Output of a DFT surrogate for possibly hypothetical materials.

Crystal, Space group, Case, Method, Remark, Result
Fm-3m VN(100) on P-3m1 MgO2H2(0001), -, -, ML-r²SCAN+rVV10, this method failed a lab check, work of interfacial separation 0.49 J m⁻²
CuAl3As2Se2, P-4m2, N on Se's site, ML-HSE06, further charges may be stable, E(0/−) - E_VBM 0.42 eV
Sr3Ga3Ge2NbO14, P321, -, ML-r2SCAN, -, m_e* 0.89 m_0
FrLiF2, C2/c, -, ML-r2SCAN, -, hole mass 8.0 m_0
Sc6TcBi2(21-30) slab, P-62m, -, ML-PBEsol, -, work function φ 3.24 eV
Ca5GeCl12, C2/m, -, ML-r²SCAN+rVV10, -, m_e* 1.72 m_0
α2-Ti3Al(10-10)/tetragonal TeO2(100) Schottky contact, -, -, ML-r²SCAN+rVV10 with HSE06 band edges, this method failed a lab check, Schottky barrier Φ_n 1.52 eV
GeSe2, I-42d, Y on Se's site, ML-HSE06, further charges may be stable, E(0/−) - E_VBM 1.37 eV
"melt-quenched amorphous germanium-arsenic-antimony-tellurium-selenium (9 at.% Ge, 29 at.% As, 29 at.% Sb, 18 at.% Te and 15 at.% Se)", -, -, ML-r²SCAN+D3, a learned potential made the glass, energy of formation per atom 0.02 eV atom⁻¹
stack of two InGeTe3 monolayers, -, -, ML-r²SCAN+rVV10, this method failed a lab check, interlayer separation energy 0.264 J m⁻²
"Co2Si on a Si(001) substrate, with Ga segregated at the interface", -, -, ML-r2SCAN, -, interfacial energy 0.73 J m⁻²
Ti6Ir3Pd12Pt3Rh4, Fmmm, -, ML-r2SCAN, -, intrinsic resistivity at 300 K 28.0 μΩ-cm
CuCdGaS3, P-4, -, ML-r²SCAN+rVV10, -, bulk modulus K 78 GPa
α2-Ti3Al(10-10)/rhombohedral Sb2TeSe2(0001) Schottky contact, -, -, ML-r²SCAN+rVV10 with HSE06 band edges, this method failed a lab check, Schottky barrier Φ_n -0.04 eV
monolayer GaSe on graphite, -, -, ML-r²SCAN+rVV10, -, W_ad (unrelaxed) 0.28 J m⁻²
La6TeO12, P2/m, -, ML-r2SCAN, -, shear modulus μ 55 GPa